Neural-network predictions for possibly hypothetical materials (not calculations)

## amorphous Zr46Hf27B21La6 oxide
ML-r²SCAN+rVV10 results
remark: a learned potential made the glass
mass density: 6.15 g/cc

## V$_{8}$MoTc$_{2}$ (space group C2/m, no. 12)
ML-DFT-r2SCAN results
rigidity modulus: 70 GPa

## Co(0001) on CaMoO4(112) (scheelite structure)
ML-r²SCAN+rVV10 with HSE06 band edges results
n-type barrier height: 0.75 eV

## Ag(111) on NbB(010) (CrB structure)
ML-r²SCAN+rVV10 results
remark: this method failed a lab check
interfacial work of separation: 2.79 J/m^2